Estimates, from a fitted model

Columns: ML-estimated band gap [eV]; ML-estimated relative permittivity; ML-estimated thermal conductivity [W/(m K)]
Ga1.83Sb0.17Te0.3 0.80 22.8 7.9
Na₀.₈K₀.₂AgSe 1.29 13.7 0.63
Ga₄Gd₂Se₉ 1.95 14.5 0.99
LiMn3CuBO9 1.32 12.3 3.68
La0.608Ce0.032In0.13Ga0.23N 2.14 30.4 2.07
CrKMn₂O₄ 2.58 12.8 3.63
Ge₀.₁₃Pb₀.₉Se₀.₈₇S₀.₁ 0.34 167 0.66
In₀.₅Sc₁.₅TiO₅ 3.69 28.7 2.93
Sr0.5Ba0.5CuB2O5 2.46 7.8 2.93
Ag₂I₃O₁₁P 3.23 10.1 0.61
Ba1.6Sr0.4CdS3 2.93 13.6 0.85
TaNaS3 1.33 35.0 1.13
Sc₄Te₇ 0.42 20.7 3.48
AlCa₆N₅ 2.15 14.8 3.04
F₃₁Rb₇Zr₆ 8.76 7.2 1.46
AgIn₂NaSe₄ 1.52 10.2 0.97
Ba₀.₉Tl₀.₁Te 2.54 12.3 1.28
O₁₁Ti₄Tm₂ 3.30 25.5 2.26
CsO₂Pr 3.97 18.3 1.68
Na₀.₉₅Li₀.₀₅Cl 8.33 6.0 4.03
Cu₂Fe₆PdSe₇Te₃ 0.28 15.7 2.15
Ga6Se7 2.10 10.1 8.3
PrY0.8Sc0.2O3 5.18 22.6 1.89
InH6Br3O3 (P21/c) 4.33 6.3 1.24